According to ML-r2SCAN+rVV10, orthorhombic Ag3PS4(100) grown on trigonal GeO2(10-11) (remark: this method failed a lab check) has a work of separation of 0.8 J/m². According to ML-r2SCAN+rVV10, fcc Pd(100) grown on tetragonal YB4(001), lattice match 3 (remark: this method failed a lab check) has a work of separation of 4.5 J/m². According to ML-r2SCAN+rVV10, cubic ScS(100) grown on fcc Cu(110), lattice match 3 (remark: this method failed a lab check) has a work of separation of 1.6 J/m². According to ML-r2SCAN+rVV10, P4/mmm TiAl(101) on Im-3m K(110), fit 2 (remark: this method failed a lab check) has a work of separation of 0.9 J/m². According to ML-r2SCAN+rVV10, rhombohedral ZnGeO3(0001) grown on cubic ZnFe2O4(110) (remark: this method failed a lab check) has a work of separation of 1.3 J/m². According to ML-r2SCAN+rVV10, tetragonal Si3Ge(112) [diamond structure (110)] grown on orthorhombic BaSi2O5(100) (remark: this method failed a lab check) has a work of separation of 0.2 J/m². According to ML-r2SCAN+rVV10, cubic Ir(100) grown on monoclinic MoO2(010) (remark: this method failed a lab check) has a work of separation of 2.8 J/m². At the ML-r2SCAN+rVV10 level, tetragonal Mo2B(211) grown on zircon-type HfSiO4(110) (remark: this method failed a lab check) shows a work of separation of 1.5 J/m². According to ML-r2SCAN+rVV10, monoclinic Y2SiO5(10-1) grown on hexagonal Nb2GaC(0001), lattice match 3 (remark: this method failed a lab check) has a work of separation of 2.0 J/m². At the ML-r2SCAN+rVV10 level, Fm-3m Ag(100) on Pm-3m LaPb3(110) (remark: this method failed a lab check) shows a work of separation of 1.6 J/m². According to ML-r2SCAN+rVV10, Fm-3m PrH2(110) on P6/mmm YSi2(11-20) (remark: this method failed a lab check) has a work of separation of 1.4 J/m². According to ML-r2SCAN+rVV10, trigonal CaO2H2(0001) grown on orthorhombic CaTiO3(100) (remark: this method failed a lab check) has a work of separation of 0.6 J/m². According to ML-r2SCAN+rVV10, Pm-3n Nb3Au(111) on I41/a CaMoO4(112) (remark: this method failed a lab check) has a work of separation of 2.2 J/m². At the ML-r2SCAN+rVV10 level, cubic MgSe(100) grown on trigonal La2O2S(0001) (remark: this method failed a lab check) shows a work of separation of 0.8 J/m². According to ML-r2SCAN+rVV10, cubic RbHgF3(110) grown on γ′-Cu3Al(001) (remark: this method failed a lab check) has a work of separation of 2.0 J/m². According to ML-r2SCAN+rVV10, monoclinic Ni3Sn4(100) grown on cubic Cu3TaSe4(110) (remark: this method failed a lab check) has a work of separation of 1.4 J/m².